- Ag1 In1 Mg2 Se4 (space group I-42m, #121), point defect Zr_Mg, at the defect's most favorable μ limit: ML-r2SCAN+rVV10 with HSE06 band edges (remark: further charges may be stable) energy of formation for net charge 0 with the electron chemical potential at the VBM 2.64 eV
- As2 Mg1 Zn2 (space group P-3m1, #164), point defect As_i, at the defect's most favorable μ limit: ML-r2SCAN with HSE06 band edges (remark: further charges may be stable) energy of formation for net charge 0 with the electron chemical potential at the VBM 2.95 eV
- Mo1 S1 Se1 (space group P-3m1, #164), point defect F_S, at the defect's most favorable μ limit: ML-r2SCAN+rVV10 with HSE06 band edges (remark: further charges may be stable) energy of formation for net charge 0 with the electron chemical potential at the VBM 1.49 eV
- Hf3 N2 O3 (space group Cm, #8), point defect Al_Hf, at the defect's most favorable μ limit: ML-r2SCAN with HSE06 band edges (remark: further charges may be stable) energy of formation for net charge 0 with the electron chemical potential at the VBM 3.38 eV
- Ag5 In1 O4 (space group Cmc2_1, #36), point defect v_Ag, at the defect's most favorable μ limit: ML-r2SCAN with HSE06 band edges (remark: further charges may be stable) energy of formation for net charge 0 with the electron chemical potential at the VBM 1.39 eV
- Mg1 N2 Sr2 (space group I4/mmm, #139), point defect Sr_Mg, at the defect's most favorable μ limit: ML-r2SCAN with HSE06 band edges (remark: further charges may be stable) energy of formation for net charge 0 with the electron chemical potential at the VBM 1.72 eV
- La1 Mg2 N4 Nb1 (space group Pmn2_1, #31), point defect W_Nb, at the defect's most favorable μ limit: ML-r2SCAN with HSE06 band edges (remark: further charges may be stable) energy of formation for net charge 0 with the electron chemical potential at the VBM 0.83 eV
- Li4 P2 Sr1 (space group R-3m, #166), point defect Er_Sr, at the defect's most favorable μ limit: ML-r2SCAN with HSE06 band edges (remark: further charges may be stable) energy of formation for net charge 0 with the electron chemical potential at the VBM 0.86 eV
- Al1 La3 O6 (space group Cmc2_1, #36), point defect Sr_La, at the defect's most favorable μ limit: ML-r2SCAN with HSE06 band edges (remark: further charges may be stable) energy of formation for net charge 0 with the electron chemical potential at the VBM 1.46 eV
- moskvinite-(Y) (KNa2YSi6O15), point defect H_i, at the defect's most favorable μ limit: ML-r2SCAN with HSE06 band edges (remark: further charges may be stable) energy of formation for net charge 0 with the electron chemical potential at the VBM 3.06 eV
- BiIrS (space group P213), interstitial H, in the growth that favours it most: ML-r2SCAN with HSE06 band edges (remark: further charges may be stable) energy of formation for net charge 0 with the electron chemical potential at the VBM 2.24 eV
- Bi1 Rh1 S1 (space group P2_13, #198), point defect As_S, at the defect's most favorable μ limit: ML-r2SCAN with HSE06 band edges (remark: further charges may be stable) energy of formation for net charge 0 with the electron chemical potential at the VBM 1.21 eV
- Ba1 Cu1 Se3 Y1 (space group Cmcm, #63), point defect La_Ba, at the defect's most favorable μ limit: ML-r2SCAN+rVV10 with HSE06 band edges (remark: further charges may be stable) energy of formation for net charge 0 with the electron chemical potential at the VBM 1.13 eV
- In3Ag3Te2Se3O (space group Cc), Ag vacancy, in the growth that favours it most: ML-r2SCAN+rVV10 with HSE06 band edges (remark: further charges may be stable) energy of formation for net charge 0 with the electron chemical potential at the VBM 0.92 eV
- ordered Hg0.5Zn0.5S (space group P-4m2, #115), point defect Ga_Hg, at the defect's most favorable μ limit: ML-r2SCAN with HSE06 band edges (remark: further charges may be stable) energy of formation for net charge 0 with the electron chemical potential at the VBM 0.51 eV
- YScO3 (space group P63cm), Ti on Y's site, in the growth that favours it most: ML-r2SCAN with HSE06 band edges (remark: further charges may be stable) energy of formation for net charge 0 with the electron chemical potential at the VBM 1.15 eV